# Machine-learning estimates for materials that may not exist (not calculations)

At the ML-r²SCAN+rVV10 level, La6InCuSb5 (Pmm2) shows a bulk modulus of elasticity of 59 GPa.
At the ML-DFT (r2SCAN) level, LaAl(BO3)2 (R-3) shows a bulk modulus of elasticity of 154 GPa.
At the ML-DFT (r2SCAN) level, GaZrZnIn (Pmmm) shows a bulk modulus of elasticity of 102 GPa.
According to ML-r²SCAN+U, Ce2Ti2O7 pyrochlore has a bulk modulus of elasticity of 188 GPa.
At the ML-DFT (r2SCAN) level, Mg2CuCoGe2 (Ibam) shows a bulk modulus of elasticity of 84 GPa.
According to ML-DFT (r2SCAN), Ca2InCuAg2IrPd (F-43m) has a bulk modulus of elasticity of 89 GPa.
According to ML-DFT (r2SCAN), Ag4SeF3 (I4/mmm) has a bulk modulus of elasticity of 76 GPa.
At the ML-DFT (r2SCAN) level, Sc4Ir2Rh (R-3m) shows a bulk modulus of elasticity of 133 GPa.
At the ML-r²SCAN+rVV10 level, Ba4Sc4In6GeSe (I-4m2) shows a bulk modulus of elasticity of 42 GPa.
At the ML-DFT (r2SCAN) level, Ca3Mn4In3Co2Ge3 (P6/mmm) shows a bulk modulus of elasticity of 65 GPa.
According to ML-DFT (r2SCAN), NbF6Al (P4/mmm) has a bulk modulus of elasticity of 103 GPa.
According to ML-DFT (r2SCAN), Mn3Au2Zn4 (C2/m) has a bulk modulus of elasticity of 107 GPa.
At the ML-r²SCAN+rVV10 level, CsScSe4 (P2/m) shows a bulk modulus of elasticity of 28 GPa.
According to ML-DFT (r2SCAN), BaLaSb3 (Cmcm) has a bulk modulus of elasticity of 41 GPa.
According to ML-DFT (r2SCAN), CuPt2Ge4 (P63/mmc) has a bulk modulus of elasticity of 129 GPa.
According to ML-r²SCAN+U, BaNi3(CO3)4 (R32) has a bulk modulus of elasticity of 111 GPa.